Estimated by a model fitted to DFT

{"compound": "monoclinic HfO2", "space_group": "P21/c", "system": "Lu on Hf's site next to N on O's site", "method": "ML-HSE06", "complex binding energy for neutral pair from neutral constituents (positive means attraction) [eV]": 1.63}
{"compound": "tetragonal rutile SnO2", "system": "Zr–C complex (Zr_Sn–C_O)", "method": "estimated HSE06", "complex binding energy for C_O (q = -1) + Zr_Sn (q = 0) ⇌ (C_O–Zr_Sn) (q = -1) (positive means attraction) [eV]": -0.41}
{"compound": "rutile (TiO2)", "system": "Sn–Hf complex (Sn_Ti–Hf_Ti)", "method": "surrogate HSE06", "complex binding energy for neutral pair from neutral constituents (positive means attraction) [eV]": -0.12}
{"compound": "alpha-quartz SiO2", "space_group": "P3221", "system": "N on O's site next to Te on O's site", "method": "ML-predicted HSE06", "complex binding energy for N_O (q = 0) + Te_O (q = +1) ⇌ (N_O–Te_O) (q = +1) (positive means attraction) [eV]": 2.08}
{"compound": "zinc-blende GaP", "space_group": "F-43m", "system": "Be on Ga's site next to C on P's site", "method": "ML-predicted HSE06", "complex binding energy for Be_Ga (q = -1) + C_P (q = -1) + 2 h⁺ ⇌ (Be_Ga–C_P) (q = 0) (positive means attraction) [eV]": -0.41}
{"compound": "monoclinic Ga2O3", "system": "W–Ge complex (W_Ga–Ge_Ga)", "method": "surrogate HSE06", "complex binding energy for Fermi energy at mid-gap (positive means attraction) [eV]": -0.68}
{"compound": "4H-SiC", "space_group": "P6_3mc", "system": "Li–Mg complex (Li_i–Mg_C)", "method": "ML-estimated HSE06", "complex binding energy for Mg_C (q = +2) + Li_i (q = +1) ⇌ (Mg_C–Li_i) (q = +3) (positive means attraction) [eV]": 0.04}
{"compound": "β-Si3N4", "space_group": "P6_3/m", "system": "Sn–Al complex (Sn_Si–Al_Si)", "method": "estimated HSE06", "complex binding energy for Al_Si (q = 0) + Sn_Si (q = 0) ⇌ (Al_Si–Sn_Si) (q = 0) (positive means attraction) [eV]": 0}